# Properties predicted by machine learning for known or invented materials (not simulated directly)

At the ML-r2SCAN meta-GGA level, CsCuS₄ (#19) shows an electron polaron effective mass of 2.87 m_e. At the ML-r²SCAN+rVV10 and r²SCAN level, Ba₃In₂P₄ (#15) shows an electron polaron effective mass of 0.99 m_e. According to ML-r²SCAN+rVV10 and r²SCAN, Bi₂Te₂Se (#166) has an electron polaron effective mass of 0.109 m_e. According to ML-r2SCAN meta-GGA, zinc(II) carbonate (#167) has an electron polaron effective mass of 1.39 m_e. At the ML-r2SCAN meta-GGA level, BaAc2Ga6NiO14 (Cmm2) shows an electron polaron effective mass of 0.54 m_e. According to ML-r²SCAN+rVV10 and r²SCAN, Ba₃S₄Br₂ (#15) has an electron polaron effective mass of 3.24 m_e. At the ML-r2SCAN meta-GGA level, Li20Ca2Mg3Si10Se18S12 (P21) shows an electron polaron effective mass of 1.80 m_e. According to ML-r2SCAN meta-GGA, In2(CN2)3 (P21/m) has an electron polaron effective mass of 1.43 m_e. At the ML-r²SCAN+rVV10 and r²SCAN level, Tl₂TeS₂ (#71) shows an electron polaron effective mass of 0.258 m_e. At the ML-r²SCAN+rVV10 and r²SCAN level, trisodium orthoborate (#14) shows an electron polaron effective mass of 1.05 m_e. At the ML-r²SCAN+rVV10 and r²SCAN level, RbHgAuSe₂ (#54) shows an electron polaron effective mass of 0.53 m_e. According to ML-r2SCAN meta-GGA, ZnSiO3 (R-3) has an electron polaron effective mass of 0.49 m_e. At the ML-r2SCAN meta-GGA level, Rb₂KMg₂H₇ (#139) shows an electron polaron effective mass of 0.93 m_e. According to ML-r2SCAN meta-GGA, Bi₂ThO₅ (#62) has an electron polaron effective mass of 1.47 m_e. According to ML-r2SCAN meta-GGA, Rb₃AuH₆ (#62) has an electron polaron effective mass of 2.04 m_e. At the ML-r2SCAN meta-GGA level, thorium nitride chloride (#166) shows an electron polaron effective mass of 2.73 m_e. At the ML-r²SCAN+rVV10 and r²SCAN level, Bi₂SSe₂ (#160) shows an electron polaron effective mass of 0.207 m_e. According to ML-r²SCAN+rVV10 and r²SCAN, TlMgAuS₂ (#54) has an electron polaron effective mass of 0.48 m_e. According to ML-r2SCAN meta-GGA, Ge3SbAs2Se3 (C2) has an electron polaron effective mass of 0.48 m_e. According to ML-r2SCAN meta-GGA, ZnZrO3 (R-3) has an electron polaron effective mass of 2.16 m_e. According to ML-r²SCAN+rVV10 and r²SCAN, Ba₂Cd₂As₂O (#139) has an electron polaron effective mass of 0.201 m_e. At the ML-r²SCAN+U level, Cs2MnO2 (Ibam) shows an electron polaron effective mass of 0.75 m_e. According to ML-r2SCAN meta-GGA, MgCdSe₂ (#123) has an electron polaron effective mass of 0.204 m_e. According to ML-r2SCAN meta-GGA, olivine-type CaMgGeO₄ has an electron polaron effective mass of 0.59 m_e.